Estimated by a model fitted to DFT

[estimated HSE06] monoclinic HfO2 (P21/c), Br on O's site next to Sc on Hf's site: stabilization energy of the pair in Br_O(0) + Sc_Hf(-1) → Br_O–Sc_Hf(-1) = 0.57 eV
[surrogate HSE06] α-quartz SiO2 (P3221), Cu_i interstitial beside Nb in place of one Si atom: binding energy associated with Nb_Si(-1) + Cu_i(-1) → Nb_Si–Cu_i(-2) = 0.29 eV
[surrogate HSE06] c-Si, Cl in place of one Si atom next to a Mn interstitial: energy released by the reaction Cl_Si(+1) + Mn_i(+1) → Cl_Si–Mn_i(+2) = 1.11 eV
[ML-estimated HSE06] diamond-cubic Ge (Fd-3m), Zn on Ge's site next to Zn on Ge's site: complex binding energy, Zn_Ge(-2) + Zn_Ge(-2) + 3 h⁺ → Zn_Ge–Zn_Ge(-1) = -0.11 eV
[surrogate HSE06] rhombohedral LaAlO3, nearest-neighbour pair of substitutional W on the Al site and an empty O lattice site: binding energy with pair and constituents neutral = 1.15 eV
[surrogate HSE06] beta-Ga2O3, substitutional Al on the Ga sublattice next to a K atom occupying a Ga site: binding energy of the pair in charge state -2 = 0.11 eV
[ML-predicted HSE06] α-Al2O3, Ca on Al's site next to interstitial Be: binding energy of the -1 complex = 0.33 eV
[ML-estimated HSE06] c-BN, complex of substitutional Ga on the B sublattice and a H atom at an interstitial site: fixed-charge binding energy for Ga_B(0) + H_i(+1) → Ga_B–H_i(+1) = 0.45 eV
[ML-estimated HSE06] β-Si3N4 (P63/m), one Ta atom in place of a host Si atom as a nearest neighbour of the C-on-Si substitution: reaction energy gain for C_Si(-2) + Ta_Si(-1) → C_Si–Ta_Si(-3) = 1.97 eV
[estimated HSE06] bixbyite In2O3, complex of substitutional Hf on the In site and substitutional Li on the In site at nearest-neighbour separation: binding energy (attraction positive) for Hf_In(+1) + Li_In(+1) → Hf_In–Li_In(+2) = -0.07 eV
[surrogate HSE06] monoclinic ZrO2, nearest-neighbor pair of Y in place of one Zr atom and O substituting for Zr: pair binding energy at total charge 0 = 0.72 eV
[ML-predicted HSE06] wurtzite GaN (P63mc), Cd on Ga's site next to interstitial Cl: binding energy (attraction positive) for Cd_Ga(-1) + Cl_i(0) → Cd_Ga–Cl_i(-1) = 0.42 eV
[ML-HSE06] 4H-SiC, one As atom in place of a host Si atom next to F at a site normally held by Si: pair binding energy at total charge -1 = 1.6 eV
[estimated HSE06] wurtzite ZnO (P63mc), interstitial Cu next to Si at a site normally held by O: energy gain upon Si_O(0) + Cu_i(+1) → Si_O–Cu_i(+1) = 0.58 eV